pretty sure the ML-estimated static dielectric constant of AsBa₂O₆Sm is 28.9